# ML estimates for possibly hypothetical materials (not simulated directly)

We ran ML-DFT (r2SCAN) on AlAuCd2S4 in Fmm2 and found that its optical dielectric constant is 5.63.
When K3Mn2BeCr3F15 in I4/mcm is calculated with ML-hybrid DFT (HSE06), the optical dielectric constant is 2.17.
When Cd2Ga2S5 in C2 is calculated with ML-r2SCAN and r2SCAN+rVV10, the optical dielectric constant is 5.36.
When Br6PbTl4 in R-3c is calculated with ML-hybrid DFT (HSE06), the optical dielectric constant is 4.91.